Machine-learning estimates, not calculations

compound	symmetry	system	method	remark	result
monoclinic Ga2O3	-	Y_Ga–Li_i complex	ML-estimated DFT-HSE06	-	binding energy (positive if they attract) (Fermi level at the host's own trapped hole's level) 0.07 eV
m-HfO2	-	Lu_Hf–Mg_Hf complex	ML-estimated DFT-HSE06	-	binding energy (positive if they attract) (Lu_Hf(-1) + Mg_Hf(0) → Lu_Hf–Mg_Hf(-1)) 0.4 eV
wurtzite AlN	P6_3mc, no. 186	manganese hopping between interstitial positions, singly positive	ML-predicted DFT-r2SCAN	-	migration barrier 2.53 eV
4H-CSi	P6_3mc, no. 186	O_C–Sn_Si complex	surrogate DFT-HSE06	shallow levels aren't counted	transition level above valence band (+2/+1) 1.73 eV